{"compound": "Sb(0001)/La2SiO5(−101)", "method": "ML-r2SCAN+rVV10 with HSE06 band edges", "n-SBH [eV]": 3.5}
{"compound": "Hf20Cu2Sb5As5", "space_group": "Im-3m", "method": "ML-r2SCAN meta-GGA", "formation enthalpy [eV per atom]": -0.6}
{"compound": "WN on In2AsP(110)", "method": "ML-r2SCAN meta-GGA", "interfacial energy per unit area (γ_int) [J/m2]": -0.9}
{"compound": "orthorhombic Mg3BeO4", "space_group": "#31", "system": "H_i defect, under the most favorable growth conditions for the defect", "method": "ML-r2SCAN with HSE06 band edges", "remark": "further charges may be stable", "energy of defect formation with the Fermi level at the gap centre [eV]": 1.5}